Estimated by a model fitted to DFT

According to ML-predicted r2SCAN+rVV10, rhombohedral AlF3(01-12) with a cubic TiC(100) overlayer (remark: this method failed a lab check: work of separation) has a work of separation W_sep of 0.4 J/m^2.
At the ML-predicted r2SCAN+rVV10 level, orthorhombic TiGe2(010) with a tetragonal CoPt(001) overlayer shows a work of separation W_sep of 3.83 J/m^2.
At the ML-predicted r2SCAN+rVV10 level, cubic Dy2O3(110) with a eulytite-type Bi4Ge3O12(110) overlayer shows a work of separation W_sep of 1.95 J/m^2.
At the ML-predicted r2SCAN+rVV10 level, bcc Li(100) with a fcc Pt(111) overlayer shows a work of separation W_sep of 3.54 J/m^2.
At the ML-predicted r2SCAN+rVV10 level, CsCl-type NdHg(110) with a cubic CoAl(111) overlayer shows a work of separation W_sep of 3.23 J/m^2.
At the ML-predicted r2SCAN+rVV10 level, rhombohedral NaRhO2(0001) with a hexagonal CuS(0001) overlayer (remark: this method failed a lab check: work of separation) shows a work of separation W_sep of 1.12 J/m^2.
According to ML-predicted r2SCAN+rVV10, hexagonal AlB2(10-11) with a hexagonal AuSn(0001) overlayer has a work of separation W_sep of 1.97 J/m^2.
According to ML-predicted r2SCAN+rVV10, cubic LaNi2(111) with a hexagonal Zr3Al3C5(0001) overlayer has a work of separation W_sep of 2.34 J/m^2.
At the ML-predicted r2SCAN+rVV10 level, rutile RuO2(101) with a bcc W(110) overlayer shows a work of separation W_sep of 4.69 J/m^2.
According to ML-predicted r2SCAN+rVV10, orthorhombic GeS(100) with a SiC(100) [F-43m] overlayer has a work of separation W_sep of 3.32 J/m^2.
At the ML-predicted r2SCAN+rVV10 level, P4/mmm CoPt(001) on Pa-3 MgTe2(100) (remark: this method failed a lab check: work of separation) shows a work of separation W_sep of 2.18 J/m^2.
At the ML-predicted r2SCAN+rVV10 level, hexagonal LaCu2(10-11) with a hexagonal Mg(10-10) overlayer shows a work of separation W_sep of 1.76 J/m^2.